| formula | space group | case | functional | remark | result |
|---|---|---|---|---|---|
| InₓGa₁₋ₓAs (x = 0.75)/InₓAl₁₋ₓAs (x = 0.4375) (substrate: GaSb(001)) | - | - | ML-HSE06+SOC | this method failed a lab check | hole barrier from the first layer into the second 0.18 eV |
| Hf₈Ti₄Ag₁₂Ir₉Rh₃(1 2 0) surface | P4̄ | - | ML-DFT-r2SCAN | - | work function 4.28 eV |
| KSrHgBi | F-43m | - | ML-r2SCAN+rVV10 | - | formation energy -0.70 eV/atom |
| C₁₈H₁₄N₈ | P1̄ | - | ML-DFT-HSE06 | - | estimated band gap 3.85 eV |
| SrHfO₃/SrSnO₃ (substrate: BaSnO₃(001)) | - | - | an ML model of a dielectric-dependent hybrid+SOC | this method failed a lab check | hole barrier from the first layer into the second 0.09 eV |
| Ba₁₆Ti₈O₃₁ | P1 | - | ML-r2SCAN+U | - | bulk modulus 89 GPa |
| Mg₆AuGa | P6̄m2 | - | ML-DFT-r2SCAN | - | estimated band gap 0.00 eV |
| HgₓCd₁₋ₓS (x = 0.4375)/In₀.₃₇₅Ga₀.₆₂₅As₀.₈₁₂₅Sb₀.₁₈₇₅ (substrate: GaSb(110)) | - | - | ML-HSE06+SOC | this method failed a lab check | hole barrier from the first layer into the second -1.09 eV |
| InAs₁₋ₓSbₓ (x = 0.0625)/In₀.₄₃₇₅Al₀.₅₆₂₅As₀.₅₆₂₅Sb₀.₄₃₇₅ (substrate: InP(001)) | - | - | ML-HSE06+SOC | this method failed a lab check | hole barrier from the first layer into the second -0.02 eV |
| amorphous Zn31Se69 | - | - | ML-r2SCAN+rVV10 | a learned potential made the glass | formation energy -0.34 eV/atom |
| Cu₂NbGa₄ | I4/mmm | - | ML-DFT-r2SCAN | - | plasma frequency 4.86 eV |
| V3Si on AlGaAs2(110) | - | - | ML-DFT-r2SCAN | - | interface energy 1.10 J/m² |
| Rb2Sr3RhTa3O13 | Cmcm | - | ML-DFT-HSE06 | - | estimated band gap 2.52 eV |
| elemental bismuth (Bi) | R3̄m | isolated Mn impurity | ML-r2SCAN+rVV10 | - | heat of solution from its element 1.04 eV |
| PbCdO₂(OH)₂ | P2₁/c | - | ML-r2SCAN+rVV10 | - | shear modulus 41.9 GPa |
| BaSe₃S₄ | P3 | - | ML-DFT-r2SCAN | - | estimated band gap 1.52 eV |
| amorphous As12Ge13S75 | - | - | ML-r2SCAN+D3 | a learned potential made the glass | estimated gap without tail states 2.36 eV |
| K₃BS₃ | P2₁/m | - | ML-r2SCAN+rVV10 | - | formation energy -1.22 eV/atom |
| amorphous Al74Fe26 oxide | - | - | ML-r2SCAN+rVV10 | a learned potential made the glass | formation energy -2.96 eV/atom |
| non-crystalline 87SiO2·13TiO2 | - | - | ML-r2SCAN with HSE06's shift | a learned potential made the glass; this method failed a lab check | estimated Tauc gap 5.14 eV |
| VN (100)–single-layer MoSSe (Se side down) interface | - | - | ML-r2SCAN+rVV10 with HSE06 band edges | this method failed a lab check | electron barrier 0.45 eV |
| NaCuTiS₃ | Pnma | Mg at the Cu position | ML-r2SCAN with HSE06 band edges | further charges may be stable | transition level above valence band (+1/0) 0.74 eV |
| Ho2Ir2Zn | Immm | - | ML-DFT-r2SCAN | - | formation energy -0.89 eV/atom |
| amorphous (SiO₂)₀.₇₉₆(B₂O₃)₀.₁₀₅(GeO₂)₀.₀₉₉ | - | - | ML-r2SCAN+rVV10 | a learned potential made the glass | Young's modulus 53 GPa |